Estimates, from a fitted model

Each compound, then its ML-estimated thermal conductivity [W m⁻¹ K⁻¹]
BaHg2As2 (P-3m1): 1.4
Ni$_3$Sb$_4$Sc$_3$: 4.5
Ag$_3$P$_7$Si: 1.6
Mg$_2$Ge$_{0.08}$Si$_{0.92}$: 4.9
Ni$_7$Sn: 52
As$_2$Ca$_2$Mg$_4$P$_6$Si$_3$: 2.7
holmium thiophosphate: 2.0
Mg0.08Cd0.92CO3: 3.1
HoPSi: 16
Cs2Mn2As3I15: 0.48
Ba$_{0.06}$Ca$_{1.94}$MgFeC$_4$O$_{12}$: 3.1
GeRb$_2$S$_6$W: 1.0
As$_6$Cd$_4$MgSr$_4$: 1.4
In$_4$O$_3$: 2.6
Bi$_2$DyFO$_4$: 1.6
Cu$_{0.55}$Zn$_{0.45}$O (Fm$\bar{3}$m, #225): 4.7
Zr$_{1.12}$Ni$_{0.98}$Sb$_{0.873}$As$_{0.027}$: 8
Bi$_{0.1}$Sb$_{1.9}$Te$_3$: 1.2
Ge$_2$MgO$_5$: 7.3
GeO$_4$Ti: 5.0
Fe2Ge0.6Si0.4O4: 2.7
Cd$_{0.7}$Zn$_{0.3}$Te: 2.6
MgSb$_4$Si$_2$Zn: 6.9
CaS$_8$Ta$_6$: 2.7